A fitted model's guesses for materials that may not exist:

Nb2ZrPd (Fm-3m), (211) surface by ML-r2SCAN → E_vac − EF 3.73 eV
CoSn2F11 (Ibam) by ML-r2SCAN+U and HSE06 → static dielectric constant ε0 7.2